Estimated by a model fitted to DFT

When an Ag(100) [Fm-3m]/La2BiO2(101) [I4/mmm] stack is calculated with surrogate r2SCAN+rVV10, the work of separation (WoS) is 1.24 J m⁻².

When a Ti5Si4(001) [P41212]/BaS3(001) [P-421m] stack is calculated with surrogate r2SCAN+rVV10 (remark: this method failed a lab check: work of separation), the work of separation (WoS) is 3.48 J m⁻².

We ran surrogate r2SCAN+rVV10 on I4/mmm Pt2Si(112) on Fm-3m LuS(100) and found that its work of separation (WoS) is 2.73 J m⁻².

When a V2C(111) [Pbcn]/ZrNi3(10-10) [P63/mmc] stack is calculated with surrogate r2SCAN+rVV10, the work of separation (WoS) is 4.26 J m⁻².

When an Y2C(0001) [R-3m]/CuInS2(101) [I-42d] stack is calculated with surrogate r2SCAN+rVV10 (remark: this method failed a lab check: work of separation), the work of separation (WoS) is 2.62 J m⁻².

We ran surrogate r2SCAN+rVV10 on a BaGeF6(01-12) [R-3m]/CuI(110) [F-43m] stack and found that its work of separation (WoS) is 0.2 J m⁻².

We ran surrogate r2SCAN+rVV10 on a Pt(110) [Fm-3m]/Ag2SO4(001) [Fddd] stack (remark: this method failed a lab check: work of separation) and found that its work of separation (WoS) is 1.57 J m⁻².

When Im-3m V(100) on R-3m HgIn(01-12) is calculated with surrogate r2SCAN+rVV10, the work of separation (WoS) is 2.78 J m⁻².

We ran surrogate r2SCAN+rVV10 on a PtGe2(110) [Pnnm]/Sc2Te3(001) [Fddd] stack (remark: this method failed a lab check: work of separation) and found that its work of separation (WoS) is 0.64 J m⁻².

When a Mo(110) [Im-3m]/W(111) [Im-3m] stack is calculated with surrogate r2SCAN+rVV10, the work of separation (WoS) is 5.13 J m⁻².

We ran surrogate r2SCAN+rVV10 on a NbRu(101) [P4/mmm]/TiSi2(111) [Fddd] stack and found that its work of separation (WoS) is 4.02 J m⁻².

We ran surrogate r2SCAN+rVV10 on a CuAl(10-1) [C2/m]/Ti3B4(001) [Immm] stack and found that its work of separation (WoS) is 3.08 J m⁻².